Properties predicted by machine learning for possibly hypothetical materials

formula; space group; theory; enthalpy of formation [eV per atom]
ZnIr₅Co₂; #187; ML-r²SCAN; 0.01